Surrogate-model predictions

ML-r2SCAN+rVV10 predicts that bcc Mo(110) deposited on tetragonal Pt<sub>3</sub>Ge(112) has a W<sub>sep</sub> of 4.62 J m⁻².
ML-r2SCAN+rVV10 predicts that cubic Ge(100) deposited on M'-GdTaO<sub>4</sub>(010) has a W<sub>sep</sub> of 0.57 J m⁻².
ML-r2SCAN+rVV10 gives cubic TaN(100) deposited on α-W(111) a W<sub>sep</sub> of 4.22 J m⁻².
ML-r2SCAN+rVV10 predicts that P63/mmc Nb2AlC(0001) on P63/mcm Nb5N6(0001) has a W<sub>sep</sub> of 2.59 J m⁻².
ML-r2SCAN+rVV10 predicts that orthorhombic PdGe(101) deposited on monoclinic CaTiSiO<sub>5</sub>(100) (remark: this method failed a lab check: work of separation) has a W<sub>sep</sub> of 0.77 J m⁻².
ML-r2SCAN+rVV10 predicts that bcc K(110) deposited on tetragonal Ba<sub>2</sub>ZrO<sub>4</sub>(001) (remark: this method failed a lab check: work of separation) has a W<sub>sep</sub> of 0.29 J m⁻².
ML-r2SCAN+rVV10 predicts that hexagonal NiSb(10-10) deposited on AlB2-type ThNi<sub>2</sub>(0001) has a W<sub>sep</sub> of 3 J m⁻².
ML-r2SCAN+rVV10 predicts that cubic V<sub>3</sub>Ge(110) deposited on orthorhombic Ca<sub>3</sub>SiO(100) (remark: this method failed a lab check: work of separation) has a W<sub>sep</sub> of 2.12 J m⁻².